A (001)-oriented surface of Na₂MgP₂O₇ in P1̄ (from the bulk band edges) was studied in ML-r2SCAN, where its valence band maximum below the vacuum level equals 7.0 eV.
A (530)-oriented surface of Ba₂HoSbSe₅ in Cmc2₁ (from the bulk band edges) was studied in ML-HSE06 (remark: 4f levels left out), where its valence band maximum below the vacuum level equals 4.8 eV.
The (111) surface of Ba2Ag(SiO4)2 in C2/m (from the bulk band edges) was studied in ML-r2SCAN, where its valence band maximum below the vacuum level equals 5.8 eV.
A (221̄)-oriented surface of SrY₂Si₃O₁₀ in P1̄ (from the bulk band edges) was studied in ML-HSE06, where its valence band maximum below the vacuum level equals 8.0 eV.
A (111)-oriented surface of rubidium iodide (RbI) in Cmcm (from the bulk band edges) was studied in ML-r2SCAN+rVV10, where its valence band maximum below the vacuum level equals 5.7 eV.
Within ML-HSE06, the (101) surface of K2S3 in Pnma (from the bulk band edges) is found to have a valence band maximum below the vacuum level of 4.3 eV.
Within ML-HSE06, a (110)-oriented surface of bismuth dioxide (BiO₂) in Pnnm (from the bulk band edges) is found to have a valence band maximum below the vacuum level of 6.2 eV.
The (100) surface of CrMnSiO6 in P42nm (from the bulk band edges) was studied in ML-HSE06, where its valence band maximum below the vacuum level equals 8.6 eV.
A (010)-oriented surface of caesium tetrafluoroborate (CsBF₄) in Pnma (from the bulk band edges) was studied in ML-HSE06, where its valence band maximum below the vacuum level equals 10.4 eV.
A (110)-oriented surface of K₂ZnSiTe₄ in I4̄2m (from the bulk band edges) was studied in ML-HSE06, where its valence band maximum below the vacuum level equals 3.5 eV.
Within ML-HSE06, the (31-1) surface of NaRu(SO4)2 in C2/m (from the bulk band edges) is found to have a valence band maximum below the vacuum level of 7.6 eV.
Within ML-HSE06, a (101̄1)-oriented surface of SrBe₂N₂ in P3̄m1 (from the bulk band edges) is found to have a valence band maximum below the vacuum level of 3.0 eV.